Values estimated by a neural network for real and hypothetical materials (not first-principles results)

LiP12RhS20 [Cmc21] by ML-r2SCAN meta-GGA → valence-band hole effective mass 4.5 m₀
Fe(H2PO2)2·6H2O [C2/c] by ML-r2SCAN+rVV10 → estimated bandgap 1.61 eV
CuRuF7 [Imma] by ML-r2SCAN meta-GGA → electron band mass 11.5 m₀
amorphous Ta41La36Zn23 oxide by ML-r2SCAN with HSE06's shift (remark: a learned potential made the glass; this method failed a lab check) → estimated Tauc bandgap Eg 4.95 eV
2L-TiCl3 (SG 151) by ML-r2SCAN+rVV10 (remark: this method failed a lab check) → ideal work of separation 0.187 J m⁻²
Ni8SbP2 [C2/m], (100) surface by ML-GGA-PBEsol → work function φ 4.75 eV
Zn5Mg3Ge(001) surface [P4/nmm] by ML-r2SCAN meta-GGA → specific surface energy 0.70 J m⁻²
amorphous Si35B27Na22Zr16 oxide by ML-r2SCAN+rVV10 (remark: a learned potential made the glass) → mass density 2.75 g/cc
HfMg2FeP2S6N2 [R-3m] by ML-r2SCAN meta-GGA (remark: without LO-TO splitting) → highest Γ-point phonon frequency 1011 cm^-1
Bi2CdO4 [C2/m] by ML-r2SCAN meta-GGA (remark: without LO-TO splitting) → highest Γ-point phonon frequency 563 cm^-1
amorphous Si39Ge14Se47 by ML-r2SCAN with HSE06's shift (remark: a learned potential made the glass; this method failed a lab check) → estimated Tauc bandgap Eg 1.54 eV
elemental antimony (Sb) [C2/m], dilute solid solution of silicon by ML-r2SCAN+rVV10 → enthalpy of solution from the pure element 0.63 eV